| Compound | Space group | Method | Interband part of Im ε(ω) at a photon energy of 3 eV |
|---|---|---|---|
| Pd13AlLu9Sr2 | Pmn2_1 | ML-r²SCAN+rVV10 | 8.0 |
| PtPdLa4 | P6_3/mmc | ML-r2SCAN meta-GGA | 7.62 |
| Al6TiHf | P-6m2 | ML-r2SCAN meta-GGA | 19.5 |
| Al4SiC2 | R-3m | ML-r2SCAN meta-GGA | 12.6 |
| CuGaNb4Mn3Ta3Hf4 | P4mm | ML-r2SCAN meta-GGA | 17.6 |
| ScFe4In2 | C2/m | ML-r2SCAN meta-GGA | 13.2 |
| Ca2Pt4AuZn3 | P-4m2 | ML-r2SCAN meta-GGA | 10.1 |
| Ti2CBi2 | R-3m | ML-r²SCAN+rVV10 | 14.9 |
| Al2CuHf5 | Pbam | ML-r2SCAN meta-GGA | 13.5 |
| NiTa2Ge3 | R32 | ML-r2SCAN meta-GGA | 17.2 |
| Au2IrCoY6Ca6 | P2_1/c | ML-r2SCAN meta-GGA | 5.86 |
| Co6TaSi | P4/mmm | ML-r2SCAN meta-GGA | 20.4 |